Estimates, from a fitted model

Columns: ML-estimated formation enthalpy [eV atom⁻¹]; ML-estimated volume per atom [Å³]; ML-estimated total thermal conductivity [W/m·K]
KFeO<sub>4</sub>, -1.1 16.06 2.2
Sc<sub>1.4</sub>In<sub>0.6</sub>O<sub>3</sub>, -3.3 12.21 9
Co<sub>3</sub>Sb, -0.04 13.34 13
In<sub>2</sub>P, -0.19 24.3 16
CuRu, 0.17 12.82 48
LuOF, -4.2 12.65 5.7
Rb<sub>3</sub>BiBr<sub>6</sub>, -1.5 38.7 0.36
orthorhombic KMgCl<sub>3</sub>, -2.3 24.1 1.5
CoCu<sub>3</sub>, 0.07 11.63 90
Tl<sub>2</sub>Co<sub>5</sub>Cl<sub>15</sub>, -1.0 23.7 1.3
trigonal ordered Rb<sub>1.5</sub>Li<sub>0.5</sub>MoO<sub>4</sub> (space group P-3m1), -2.2 18.53 1.4
Mn<sub>0.04</sub>Cr<sub>1.96</sub>Se<sub>3</sub>, -0.70 19.70 2.6
PSb, -0.04 23.9 9
Tl<sub>2</sub>PdCl<sub>6</sub>, -0.9 26.5 0.8
Sc<sub>3</sub>Se<sub>2</sub>, -1.5 21.0 5.2
O<sub>9</sub>Si<sub>3</sub>Yb<sub>2</sub>, -3.4 12.66 5.0